# Properties predicted by machine learning for possibly hypothetical materials (not simulated directly)

[ML-DFT (r2SCAN)] La2NbVI6 (P21/c, No. 14), neutral iodine vacancy (Vac(I)), iodine-rich environment: energy of formation = 3.2 eV
[ML-DFT (r2SCAN)] BiCu2SbS4 (Pm, No. 6), neutral sulfur vacancy (VS), sulfur-rich environment: energy of formation = 1.6 eV
[ML-DFT (r2SCAN)] Y3Ga13 (Amm2, No. 38), neutral yttrium vacancy (VY), yttrium-rich environment: energy of formation = 2.8 eV
[ML-DFT (r2SCAN)] Y5Ga2CuTe2 (P-4m2, No. 115), neutral gallium vacancy (VGa), gallium-rich environment: energy of formation = 2.1 eV
[ML-r²SCAN+rVV10] Nd2SC (C2/m), neutral C vacancy, C-rich: energy of formation = 0.9 eV
[ML-DFT (r2SCAN)] C16H23N3O5 (P1, No. 1), neutral oxygen vacancy (VO), oxygen-rich environment: energy of formation = 2.2 eV
[ML-DFT (r2SCAN)] BiAl3Sb4 (P-43m), neutral Al vacancy, Al-rich: energy of formation = 2.1 eV
[ML-DFT (r2SCAN)] TmInN2 (R-3m, No. 166), neutral nitrogen vacancy (VN), nitrogen-rich environment: energy of formation = 2.8 eV
[ML-DFT (r2SCAN)] Pd2Co (Fm-3m, No. 225), neutral palladium vacancy (VPd), palladium-rich environment: energy of formation = 1.3 eV
[ML-r²SCAN+rVV10] AgCr2Te4 (Fd-3m, No. 227), neutral chromium vacancy (VCr), chromium-rich environment: energy of formation = 2.8 eV
[ML-DFT (r2SCAN)] Ti6TlSn (Pmm2, No. 25), neutral titanium vacancy (VTi), titanium-rich environment: energy of formation = 1.4 eV
[ML-DFT (r2SCAN)] SrBiCoRuO6 (Pc), neutral O vacancy, O-rich: energy of formation = 3.1 eV
[ML-hybrid DFT (HSE06)] InSnO2(SbO4) (C2), neutral O vacancy, O-rich: energy of formation = 3.1 eV
[ML-DFT (r2SCAN)] calcium magnesium nitride (P-3m1, No. 164), neutral nitrogen vacancy (VN), nitrogen-rich environment: energy of formation = 4.5 eV
[ML-DFT (r2SCAN)] LiNd(SO4)2 (P-6c2, No. 188), neutral oxygen vacancy (VO), oxygen-rich environment: energy of formation = 2.7 eV
[ML-DFT (r2SCAN)] LaCu4GeAs2 (P4/nmm, No. 129), neutral arsenic vacancy (VAs), arsenic-rich environment: energy of formation = 1.6 eV